Machine-learning estimates, not calculations

When cubic NbN(100) grown on BaAg2(011) is calculated with ML-estimated r²SCAN+rVV10, the work of separation is 1.1 J/m². We ran ML-estimated r²SCAN+rVV10 on C2/m MgV2O6(001) on P63/mmc Na3As(10-10) and found that its work of separation is 0.6 J/m². We ran ML-estimated r²SCAN+rVV10 on GeS(100) grown on cubic C(110) and found that its work of separation is 2 J/m². When Sr3As4(010) grown on Bi2Te3(0001) is calculated with ML-estimated r²SCAN+rVV10, the work of separation is 0.4 J/m². When Co(0001)/Si-terminated W5Si3(110) (W5Si3 structure) is calculated with ML-estimated r²SCAN+rVV10 (remark: this method has passed no lab check, and failed one on pairs that react), the work of separation is 4.2 J/m². When Ho(10-10) grown on Ti2AlN(0001) is calculated with ML-estimated r²SCAN+rVV10, the work of separation is 3.3 J/m². We ran ML-estimated r²SCAN+rVV10 on TiW(100) [bcc (100)] grown on Ti8C5(0001) and found that its work of separation is 4.8 J/m². When ZrRh3(110) grown on Sc3InN(110) is calculated with ML-estimated r²SCAN+rVV10, the work of separation is 3.9 J/m². We ran ML-estimated r²SCAN+rVV10 on Fm-3m Pb(110) on P63/mmc Ti2InN(10-10) and found that its work of separation is 1.2 J/m². We ran ML-estimated r²SCAN+rVV10 on AuSn4(001) grown on Mo3Ga(100) and found that its work of separation is 3 J/m². When TiSe(10-10) grown on Os(10-10) is calculated with ML-estimated r²SCAN+rVV10, the work of separation is 3.2 J/m². We ran ML-estimated r²SCAN+rVV10 on I4/mcm Co2B(101) on I4/mmm In(001) and found that its work of separation is 2.5 J/m². When BaO(100) grown on BeTe(100) is calculated with ML-estimated r²SCAN+rVV10, the work of separation is 1.7 J/m². When BaSnO3(110) grown on LaOF(100) is calculated with ML-estimated r²SCAN+rVV10, the work of separation is 1.8 J/m². When ZnGa2O4(110) grown on LaLuO3(100) is calculated with ML-estimated r²SCAN+rVV10, the work of separation is 2.6 J/m². We ran ML-estimated r²SCAN+rVV10 on V3Si(100) grown on MgPd(110) and found that its work of separation is 3 J/m². When TiSi(001) grown on Zr2Se(110) is calculated with ML-estimated r²SCAN+rVV10, the work of separation is 3.3 J/m². When Al(111)/Li2O(110) (antifluorite structure) is calculated with ML-estimated r²SCAN+rVV10 (remark: this method failed a lab check: a work of adhesion's change between two substrates), the work of separation is 1.4 J/m². When HfTe2(0001) grown on Li(100) is calculated with ML-estimated r²SCAN+rVV10, the work of separation is 1.3 J/m². We ran ML-estimated r²SCAN+rVV10 on CaTi2O4(001) grown on MoSi2(001) and found that its work of separation is 1.8 J/m². When Ca(111) on AlN(11−20) (wurtzite structure) is calculated with ML-estimated r²SCAN+rVV10 (remark: this method failed its lab check), the work of separation is 1.9 J/m². We ran ML-estimated r²SCAN+rVV10 on Zr(10-11) grown on LaMg2(111) and found that its work of separation is 2.3 J/m². When CaSe(100) grown on CdTe(100) is calculated with ML-estimated r²SCAN+rVV10, the work of separation is 0.4 J/m². We ran ML-estimated r²SCAN+rVV10 on VB(010) grown on Ba2SnO4(001) (remark: this method failed a lab check: work of separation) and found that its work of separation is 1.6 J/m².